A fitted model's guesses for possibly hypothetical materials

Sc$_2$Co$_5$Zn$_5$ in Pmmm, #47
functional: ML-r2SCAN meta-GGA
elastic stiffness C66: 59.5 GPa

SrCaNiWO6 in P-1, (001) surface
functional: ML-r2SCAN+U
offset of occupied surface levels above the VB edge: 0.171 eV

Ba9H10NO12Pr in R-3m
functional: ML-r2SCAN+rVV10
remark: 4f levels left out
estimated hydrostatic deformation potential of the lowest direct gap (dE/d ln V): -0.05 eV

Ca$_3$ScNi$_8$ in P1, #1
functional: ML-r2SCAN meta-GGA
reflectance at 633 nm: 61.4 %